Estimates, from a fitted model

Columns: ML-estimated formation enthalpy [eV/atom]; ML-estimated volume per atom [Å³ per atom]
Rb9Y6AmCl30: -2.51, 30.9
Rb$_2$PuBr$_6$: -1.92, 35.9
YbPaSe2O8: -2.42, 13.98
Np$_8$O$_{15}$: -3.73, 13.50
USb$_3$: -0.48, 26.3
ThAl3: -0.42, 21.5
ScU3GaO8: -3.42, 13.50
La$_2$Th$_2$O$_7$: -4.04, 15.68
Y2.93Th0.07Fe5O12: -2.60, 11.89
Cs$_3$NpO$_4$: -2.46, 23.2
Rb$_2$Th$_7$S$_{15}$ [P2$_1$/c]: -2.22, 25.4
ThHg$_4$: -0.30, 24.0
U1.61Zr1.39O6: -3.73, 12.98
ThGa$_2$Te$_5$: -0.84, 31.4
ThCo$_2$: -0.25, 16.50
Al$_4$Th: -0.35, 20.7
U$_2$TiH$_4$O$_{10}$: -2.47, 12.40
MgUH$_{14}$O$_{11}$: -1.47, 9.08
Cu3Th: -0.19, 17.35
LaPu$_3$: -0.20, 27.2
PoS$_2$: -0.05, 25.9
Li0.75Th0.25As: -0.86, 19.54
USn: -0.32, 26.6
NpI$_4$: -1.12, 39.9